Estimates, from a fitted model

For each compound: ML-estimated volume per atom [Å³/atom]; ML-estimated shear modulus μ [GPa]
As2 Au1 Bi1 F12 | 15.7 8.6
Cs6 Ni8 S11 | 25 11.6
GdSc6Ge8Pd15Ru5 | 16.0 55
B1 Ir1 O6 Sb1 | 10.6 74
B6 F2 Ge3 O24 Pb1 Y6 | 11.2 64
As2 Ho1 Li1 O7 | 12.6 42.0
SiH4 | 13.8 3.09
Cl4 H6 N2 O4 Zr1 | 14.5 8.0
Rb0.6K0.4Fe2S3 | 23 13.4
H4 O8 V2 Zn1 | 10.1 29.2
Ba2TaCu2BiO8 | 13.8 64
Ag4Sb2I3 | 30 8.6
Hg1 P2 Rb4 | 39 7.5
RbP0.97V0.03H2O2 | 16.0 8.8
Ce3NbBr3O6 | 17.7 38.5
Rh2 Sn1 Ti1 | 15.3 78
Ag2 Li1 P2 Sm1 | 18.1 45.5
Pt7 Rb3 | 21 38.3
Ba3 I1 In1 Se4 (I4/mcm) | 33 18.1
Ba1 Ni1 Si1 | 24 24.6
B6 H36 Mg1 Mn8 O2 (P21212) | 8.5 18.4
Ge1 Li3 Mn1 O11 V4 | 10.3 64
Mn2AlB1.99Se0.01 | 9.3 103
I1 Li3 N2 O6 (P212121) | 12.7 13.8
Cr2 Na2 O10 S1 (P212121) | 14.0 14.2
TaSe1.6S0.4 (P-3m1) | 21 28.7
PbPr2CoO5 | 14.5 54
H2MnC3Br2O4 | 16.5 7.9
K2 Na5 Te6 | 34 7.3
Ba3 Sb5 Zr1 | 34 22.9
As3 H12 Mg1 N1 O13 | 10.1 15.7
F6 Na2 Pt1 | 13.0 17.1